Estimates for ideal, clean interfaces

Q: What does surrogate r²SCAN+rVV10 give for CuTe(001) on a BaCu2S2(001) substrate (remark: this method failed a lab check: work of separation)?
A: The work of separation is 0.57 J/m².

Q: What does surrogate r²SCAN+rVV10 give for Pb(111) on K-terminated KMgF3(001) (cubic perovskite structure) (remark: this method failed a lab check: a work of adhesion's change between two substrates)?
A: The work of separation is 0.23 J/m².

Q: What does surrogate r²SCAN+rVV10 give for Fe2B(101) on a Ta2Se(001) substrate?
A: The work of separation is 0.98 J/m².

Q: What does surrogate r²SCAN+rVV10 give for Pmn21 Ag3PS4(010) on P-3m1 Sm2O2S(0001)?
A: The work of separation is 0.59 J/m².

Q: What does surrogate r²SCAN+rVV10 give for K2Te(110) on a Ga7Te10(01-12) substrate?
A: The work of separation is 0.59 J/m².

Task: estimate the surrogate r²SCAN+rVV10 result for Ce(001) on NiGe(011) (MnP structure) (remark: this method has passed no lab check, and failed one on pairs that react).
Answer: work of separation 3.15 J/m²

Q: What does surrogate r²SCAN+rVV10 give for TiSe(10-10) on a ZrGe(001) substrate?
A: The work of separation is 1.25 J/m².

Q: What does surrogate r²SCAN+rVV10 give for Ru5Si3(100) on a HgF2(100) substrate (remark: this method failed a lab check: work of separation)?
A: The work of separation is 2.71 J/m².